Na5Tb4Si4O16F (I-4, #82)
functional: ML-DFT-HSE06
remark: 4f levels left out
predicted E_gap: 6.60 eV

a-Al0.42Hf0.36Ti0.22O1.79
functional: ML-r2SCAN+rVV10
remark: a learned potential made the glass
formation energy: -3.44 eV per atom